Neural-network predictions for materials that may not exist (not simulated directly):

[ML-r2SCAN meta-GGA] In in the Cu matrix (T = 900 K): free energy of segregation to grain boundaries = -0.5 eV
[ML-r2SCAN meta-GGA] hydrogen in hexagonal close-packed cobalt at 800 K: free energy of segregation to grain boundaries = -0.2 eV